Rough figures, taken from calculations and perturbed at random

Compound	Space group	System	Method	Remark	Result
baddeleyite-type HfO2	-	Nb_Hf-Y_Hf complex	approximate HSE06	-	binding energy for Nb_Hf(+1) + Y_Hf(0) → Nb_Hf–Y_Hf(+1) 0.16 eV
HfZrO4	Pc	Sc on Hf's site next to Ti on Hf's site, an ordered alloy	approximate HSE06	the host may rearrange around Sc_Hf–Ti_Hf(+1)	transition level above valence band (+1/0) 0.48 eV
bulk 2H-MoS2	-	one Re atom in place of a host Mo atom next to the F-on-S substitution	approximate HSE06	the donor level of Re_Mo is probably too deep	complex binding energy, F_S(0) + Re_Mo(+1) → F_S–Re_Mo(+1) 0.13 eV
CaF2	Fm-3m	lanthanum on the calcium site paired with a V_F vacancy	approximate HSE06	-	charge transition level (0/-1) below the conduction band minimum 0.88 eV
Sc2O3	Ia-3	migration of interstitial indium, bixbyite, charge +1	approximate r2SCAN	-	energy barrier for diffusion (excluding formation) (in all three dimensions) 1.38 eV
α-quartz SiO2	-	Hf_Si substitutional defect and the F_i defect side by side	approximate HSE06	the host may rearrange around Hf_Si–F_i(0); Hf_Si–F_i can rearrange into a lower defect; F_i can rearrange into a lower defect	binding energy (positive if they attract) (Hf_Si(0) + F_i(0) → Hf_Si–F_i(0)) 1 eV
beta-Si3N4	P63/m	Ge on Si's site next to Mg on Si's site	approximate HSE06	Ge_Si–Mg_Si(-2) is lower with its parts further apart	energy lowering upon pairing, Ge_Si(0) + Mg_Si(-2) → Ge_Si–Mg_Si(-2) -0.05 eV
wurtzite AlN	P63mc	Zr_Al-Zr_Al complex	approximate HSE06	-	neutral binding energy 0.82 eV
θ-Al2O3	C2/m	Hf in place of one Al atom next to a N atom occupying an O site	approximate HSE06	-	depth of the 0/-1 level below the CBM 0.19 eV
diamond cubic Si	Fd-3m	single Zn atom replacing Si and one H atom in an interstitial position on neighbouring sites	approximate HSE06	-	binding energy when E_F lies at mid-gap 1.57 eV
β-Ga2O3	-	nearest-neighbor pair of a V_O vacancy and a Zn atom occupying a Ga site	approximate HSE06	-	binding energy with the Fermi level at mid-gap 1.18 eV
hafnon (HfSiO4)	-	nearest-neighbour configuration of one La atom in place of a host Hf atom and Y substituting for Hf	approximate HSE06	-	binding energy at E_F = mid-gap -0.2 eV
tetragonal SrTiO3	-	1NN complex of the Sr monovacancy with F substituting for O	approximate HSE06	sensitive to the host's soft mode; the perfect host can distort, which the reference lacks	binding energy at E_F = the conduction band's bottom 0.27 eV
zinc-blende GaSb	-	+2 state of diffusing Be interstitials	approximate r2SCAN	r2SCAN's barrier changed by +0.40 eV from the smaller supercell to the larger, so it may not be converged in the cell's size	migration barrier (in all three dimensions) 0.51 eV
bixbyite In2O3	-	1NN complex of C on the O sublattice with substitutional Mo on the In site	approximate HSE06	a level of C_O–Mo_In may be missing	binding energy when E_F lies at the conduction band's bottom 2.18 eV
rutile GeO2	-	N at an O site beside N at an O site	approximate HSE06	-	pair binding energy for a Fermi level at mid-gap -0.33 eV